# Values estimated by a neural network for possibly hypothetical materials

ML-r2SCAN+rVV10 with HSE06 band edges run on P63/mmc NbSe2(0001) on Pnma BeAl2O4(100), fit 2 (remark: this method failed a lab check) finished: electron barrier = 5.58 eV
ML-r2SCAN+rVV10 run on As7La27Si15 [P21/m, No. 11] finished: shear modulus = 31.0 GPa
ML-r2SCAN+rVV10 run on AgRh3RuZn5Zr5 [I-4m2, No. 119] finished: bulk modulus = 152 GPa
ML-r2SCAN run on BeGa2SnP4 [Pmn21], (010) surface finished: ionization energy = 5.46 eV
ML-r2SCAN run on C8Sc3V7 [R-3m, No. 166] finished: bulk modulus = 214 GPa
ML-r2SCAN+rVV10 run on Cs3H6K2Rb [C2/m, No. 12] finished: hole mass = 1.00 m_e
ML-r2SCAN+rVV10 run on O8TiV2Zn [P2, No. 3], (112) face finished: surface energy = 0.93 J/m2
ML-HSE06 run on Cu2GeS2Se2Zn [Pmn21, No. 31], magnesium dopant on a copper site (remark: further charges may be stable) finished: transition level above valence band (+1/0) = 1.43 eV
ML-r2SCAN run on MgSn3Sr2Zn4 [P-4m2, No. 115] finished: shear modulus = 29.3 GPa
ML-r2SCAN run on CaSn3Zn4 [P4/mmm, No. 123] finished: plasma frequency = 4.12 eV
ML-r2SCAN run on Y2Au–InAlAs2 (110) interface finished: interface energy = -1.19 J/m²
ML-r2SCAN run on LaO27Sr26 [Fm-3m, No. 225] finished: bulk modulus = 91 GPa